Rough figures, taken from calculations and perturbed at random

{"formula": "polar orthorhombic HfO2", "case": "Zr occupying one Hf site with the O vacancy as its nearest neighbour", "xc": "approximate HSE06", "position of the -1/-2 level above the VBM [eV]": 5.46}
{"formula": "InGaAs2", "case": "interstitial Al atom with charge +3, ordered zinc-blende", "xc": "approximate r2SCAN", "migration enthalpy (within the (0 0 1) plane) [eV]": 1.18}
{"formula": "GeO2", "sg": "P42/mnm", "case": "interstitial zirconium diffusion, rutile, charge +4", "xc": "approximate r2SCAN", "remark": "In r2SCAN a form with the displaced host atom further from the guest, or the host further rearranged, lies up to 0.6 eV below the lowest compact form", "migration enthalpy (in all three dimensions) [eV]": 1.97}
{"formula": "diamond", "case": "S at a site normally held by C paired with Ge occupying one C site at nearest-neighbour distance", "xc": "approximate HSE06", "0/-1 level relative to the VBM [eV]": 4.59}
{"formula": "β-Si3N4", "case": "Mg on Si's site next to P on Si's site", "xc": "approximate HSE06", "neutral binding energy [eV]": 5.23}
{"formula": "bixbyite Y2O3", "case": "substitutional germanium on the yttrium sublattice paired with germanium on the yttrium site", "xc": "approximate HSE06", "remark": "some electrons of Ge_Y–Ge_Y(-4) may be the host's own; the host may rearrange around Ge_Y–Ge_Y(-4)", "thermodynamic -2/-4 level above the valence band [eV]": 5.15}
{"formula": "4H-carborundum", "sg": "P63mc", "case": "pair made of Si-site vanadium and the F interstitial", "xc": "approximate HSE06", "transition level below conduction band (+1/0) [eV]": 2.25}
{"formula": "wurtzite GaN", "case": "single Be atom replacing Ga paired with substitutional Cd on the Ga site at nearest-neighbour distance", "xc": "approximate HSE06", "binding energy of the -2 complex [eV]": -0.31}
{"formula": "BN", "sg": "F-43m", "case": "1NN complex of the O-on-N substitution with substitutional Mg on the B site", "xc": "approximate HSE06", "remark": "at or just beyond a band edge in HSE06", "position of the 0/-2 level above the VBM [eV]": 5.64}
{"formula": "2H-WS2", "sg": "P63/mmc", "case": "vacancy of S next to a vacancy of W", "xc": "approximate HSE06", "binding energy (positive if they attract) (v_S(0) + v_W(-2) → v_S–v_W(-2)) [eV]": 1.64}
{"formula": "diamond cubic Si", "case": "Se substituting for Si as a nearest neighbour of substitutional Ga on the Si site", "xc": "approximate HSE06", "stabilization energy of the pair in Ga_Si(-1) + Se_Si(+2) → Ga_Si–Se_Si(+1) [eV]": 1.5}
{"formula": "Hf0.5Zr0.5O2 in hafnia's polar orthorhombic form, with Hf and Zr in alternate (001) planes", "case": "interstitially diffusing Ar [0]", "xc": "approximate r2SCAN", "remark": "r2SCAN's barrier changed by -0.35 eV from the smaller supercell to the larger, so it may not be converged in the cell's size", "migration barrier (along [0 0 1]) [eV]": 1.9}
{"formula": "monoclinic ZrO2", "case": "Nb_Zr substitution beside a Mg_Zr substitution", "xc": "approximate HSE06", "transition level above valence band (-2/-3) [eV]": 4.86}
{"formula": "bixbyite In2O3", "sg": "Ia-3", "case": "nearest-neighbour pair of an interstitial O atom and a single O interstitial", "xc": "approximate HSE06", "energy released by the reaction O_i(0) + O_i(+1) → O_i–O_i(+1) [eV]": 0.25}
{"formula": "alpha-Al2O3", "sg": "R-3c", "case": "N at an O site", "xc": "approximate HSE06", "remark": "N_O(+4) may not be converged", "+4/+3 charge-state transition energy above the VBM [eV]": 0.27}
{"formula": "zinc-blende GaSb", "case": "Si substituting for Sb next to a Sb vacancy", "xc": "approximate HSE06", "remark": "Si_Sb–v_Sb can rearrange into a lower defect; v_Sb can rearrange into a lower defect", "binding energy for E_F pinned at the valence band's top [eV]": 0.58}
{"formula": "w-AlN", "case": "Hf on Al's site next to Hf on Al's site", "xc": "approximate HSE06", "+2/+1 level, VBM-referenced [eV]": 3.69}
{"formula": "Cu2O", "sg": "Pn-3m", "case": "nearest-neighbor pair of a vacant oxygen site and zinc on the copper site", "xc": "approximate HSE06", "pair binding energy for a Fermi level at mid-gap [eV]": -0.09}
{"formula": "α-quartz SiO2", "case": "Al replacing a Si atom paired with Zr at a Si site", "xc": "approximate HSE06", "energy released by the reaction Al_Si(-1) + Zr_Si(0) → Al_Si–Zr_Si(-1) [eV]": 0.21}
{"formula": "zinc-blende SiGe", "case": "one F atom in an interstitial position with the V_Si defect as its nearest neighbour, an ordered alloy", "xc": "approximate HSE06", "remark": "v_Si–F_i(0) can rearrange into a lower defect; F_i can rearrange into a lower defect", "binding energy of the neutral pair [eV]": 1.79}
{"formula": "GaP", "sg": "F-43m", "case": "La hopping via vacancies, zinc-blende, on Ga's site, paired with a vacancy of Ga, charge -3", "xc": "approximate r2SCAN", "remark": "The r2SCAN search in 216 sites also met a path whose top is at only about 2.2 eV", "migration enthalpy (in all three dimensions) [eV]": 2.75}
{"formula": "cubic GaAs", "case": "Ga on the As site paired with Mg replacing a Ga atom", "xc": "approximate HSE06", "binding energy of the pair in charge state 0 [eV]": 0.85}
{"formula": "rutile SnO2", "sg": "P42/mnm", "case": "F on O's site next to a vacancy of Sn", "xc": "approximate HSE06", "remark": "F_O–v_Sn(+2) can rearrange into a lower defect; the host may rearrange around F_O–v_Sn(+2); a lower state of F_O–v_Sn(+2) may be missing; F_O–v_Sn can rearrange into a lower defect; v_Sn(0) can rearrange into a lower defect; the host may rearrange around v_Sn(0); v_Sn can rearrange into a lower defect", "complex binding energy, F_O(+1) + v_Sn(0) + h⁺ → F_O–v_Sn(+2) [eV]": 2.49}
{"formula": "rock-salt MgO", "case": "Al on Mg's site next to F on O's site", "xc": "approximate HSE06", "binding energy for all-neutral constituents [eV]": 0.73}